Q: What does ML-r²SCAN give for the (112̄0) surface of InFe₃B₂₄Pd₄₅Rh₃ (P6̄m2, #187)?
A: The work function is 4.7 eV.

Q: What does ML-r2SCAN+U give for Cu₂Ca(PO₄)₂ (P1, #1)?
A: The energy of formation is -2.3 eV per atom.

Q: What does ML-r2SCAN+rVV10 give for LaCd(111) [Pm3̄m] on a Ru₄Si₃(010) [Pnma] substrate (remark: this method failed a lab check)?
A: The work of separation is 3.1 J/m².

Q: What does ML-r2SCAN+rVV10 give for C12H12CdCl2N2 (P21/m)?
A: The predicted band gap is 3.2 eV.

Task: estimate the ML-r2SCAN+rVV10 result for Pt(111) bonded to SrF₂(111) (remark: this method failed a lab check).
Answer: work of separation 0.5 J/m²

Task: estimate the ML-DD-RSH-CAM result for Ni replacing Ga in gallium aluminum antimonide (GaAlSb₂) (R3m, #160) (remark: further charges may be stable).
Answer: transition level above valence band (0/-1) 0.1 eV

Task: estimate the ML-r2SCAN+rVV10 result for Cmc21 Si2N2O(110) on Cmc21 SrBi2Ta2O9(100) (remark: this method failed a lab check).
Answer: work of separation 2.3 J/m²

Task: estimate the ML-r2SCAN+rVV10 result for Ir(001) bonded to NiSi₂(111) (remark: this method failed a lab check).
Answer: work of separation 4.7 J/m²